Surrogate-model predictions

Formula & Functional & Remark & Work of separation [J m-2] \\
\hline
Ama2 Sr2SnS4(010) on Amm2 BaTiO3(010) & ML-estimated r2SCAN+rVV10 & - & 1.07 \\
hexagonal Zr(0001)/orthorhombic SrCaGe(001) & ML-estimated r2SCAN+rVV10 & this method failed a lab check: work of separation & 1.71 \\
Cmcm ZrTe5(010) on P63/mmc PtSn(10-11) & ML-estimated r2SCAN+rVV10 & - & 1.02 \\
P-3m1 PtSe2(0001) on I4/mmm MoSi2(001) & ML-estimated r2SCAN+rVV10 & - & 0.92 \\
orthorhombic BiInO$_3$(010)/cubic Cu$_2$O(110) & ML-estimated r2SCAN+rVV10 & - & 1.49 \\
tetragonal Ba$_4$As$_2$O(001)/tetragonal Ca$_2$ZnN$_2$(001) & ML-estimated r2SCAN+rVV10 & - & 0.67 \\
Ir(001) on YB2(10−11) (aluminium diboride structure) & ML-estimated r2SCAN+rVV10 & this method has passed no lab check, and failed one on pairs that react & 4.47 \\
Pnma SrY2O4(001) on Fm-3m SrF2(111) & ML-estimated r2SCAN+rVV10 & - & 0.89 \\
P63/mmc Nb2AlC(0001) on P-421c Pd4Se(001) & ML-estimated r2SCAN+rVV10 & - & 5.1 \\
tetragonal HgI$_2$(001)/orthorhombic Sr$_2$Ge(100) & ML-estimated r2SCAN+rVV10 & - & 1.51 \\
cubic Nb(110)/trigonal SrSb$_2$O$_6$(11-20) & ML-estimated r2SCAN+rVV10 & this method failed a lab check: work of separation & 4.14 \\
cubic Ir(100)/monoclinic AlGa$_3$N$_4$(010) [wurtzite (11-20)] & ML-estimated r2SCAN+rVV10 & this method failed a lab check: work of separation & 2.82 \\